Formula & Symmetry & Method & Remark & Result \\
\hline
crystalline CdWN$_{2}$ on top of amorphous HfSiO$_{4}$, with 7 O/nm² at the interface & - & ML-DFT (r2SCAN) & a learned potential made the glass; this method failed a lab check & effective work function (EWF) 5.32 eV \\
MgLi$_{2}$SiS$_{4}$ & Pmn2$_{1}$ & ML-DFT (r2SCAN) & - & ε(0) 6.41 \\